Estimates for ideal, clean interfaces

| Formula | Functional | Remark | Result |
|---|---|---|---|
| Ni₃N(0001)/ZnSe(111)A | ML-predicted r2SCAN+rVV10 | this method failed a lab check: work of separation | work of separation per unit area 1.6 J/m² |
| Cu₃Sn(100)/W₂C(010) | ML-predicted r2SCAN+rVV10 | - | work of separation per unit area 3.4 J/m² |
| HgIn(11-20)/CrB(010) | ML-predicted r2SCAN+rVV10 | - | work of separation per unit area 2.6 J/m² |
| CoPt(101)/Pt(100) | ML-predicted r2SCAN+rVV10 | - | work of separation per unit area 4 J/m² |
| Mo₂B(211)/PtS(101) | ML-predicted r2SCAN+rVV10 | this method failed a lab check: work of separation | work of separation per unit area 2.9 J/m² |
| ErMg(100)/Cu₂CdSnS₄(001) | ML-predicted r2SCAN+rVV10 | this method failed a lab check: work of separation | work of separation per unit area 3.7 J/m² |
| Co₂FeAl(100)/TiH₂(101) | ML-predicted r2SCAN+rVV10 | - | work of separation per unit area 3.7 J/m² |
| Pm-3m NdHg(110) on I-42d AgAlS2(110) | ML-predicted r2SCAN+rVV10 | this method failed a lab check: work of separation | work of separation per unit area 1.4 J/m² |
| Hf₅Te₄(110)/Ag₂BaS₂(0001) | ML-predicted r2SCAN+rVV10 | this method failed a lab check: work of separation | work of separation per unit area 0.8 J/m² |
| RhTe(10-10)/CaIn₂P₂(10-10) | ML-predicted r2SCAN+rVV10 | this method failed a lab check: work of separation | work of separation per unit area 1 J/m² |
| Fm-3m TiC(100) on Fm-3m PtIn2(110) | ML-predicted r2SCAN+rVV10 | - | work of separation per unit area 1.7 J/m² |
| TcP₃(100)/Ba₂CaWO₆(101) | ML-predicted r2SCAN+rVV10 | - | work of separation per unit area 0.6 J/m² |
| AuSn(0001)/YCuS₂(001) | ML-predicted r2SCAN+rVV10 | this method failed a lab check: work of separation | work of separation per unit area 0.6 J/m² |
| Li(110)/PdCoO₂(01-12) | ML-predicted r2SCAN+rVV10 | - | work of separation per unit area 2.6 J/m² |
| orthorhombic perovskite-type LaScO₃(100) covered by Zr(0001) | ML-predicted r2SCAN+rVV10 | this method failed a lab check: a work of adhesion's change between two substrates | interface separation energy 2.2 J/m² |
| Fd-3m ZrMo2(100) on Fm-3m ZrB12(100) | ML-predicted r2SCAN+rVV10 | - | work of separation per unit area 6 J/m² |